A fitted model's guesses for known or invented materials (not simulated directly).

Task: estimate the ML-HSE06+SOC result for Si0.15625Ge0.84375/In0.5625Ga0.4375P on GaAs(001) (remark: this method failed a lab check).
Answer: valence band lineup (Si0.15625Ge0.84375 measured from In0.5625Ga0.4375P) 0.86 eV

Task: estimate the ML-HSE06+SOC result for the Zn0.5Cd0.5Se–In0.1875Al0.8125As0.5625Sb0.4375 heterointerface grown on GaSb(001) (remark: this method failed a lab check).
Answer: valence band lineup (Zn0.5Cd0.5Se measured from In0.1875Al0.8125As0.5625Sb0.4375) -0.83 eV

Q: What does ML-HSE06+SOC give for the In0.25Al0.75P–In0.1875Al0.8125As0.5625Sb0.4375 heterointerface grown on InP(001) (remark: this method failed a lab check)?
A: The valence band lineup (In0.25Al0.75P measured from In0.1875Al0.8125As0.5625Sb0.4375) is -0.65 eV.

Task: estimate the ML-HSE06+SOC result for the GaAs0.5P0.5–In0.125Al0.0625Ga0.8125As heterointerface grown on In0.25Ga0.75As(110) (remark: this method failed a lab check).
Answer: valence band lineup (GaAs0.5P0.5 measured from In0.125Al0.0625Ga0.8125As) -0.08 eV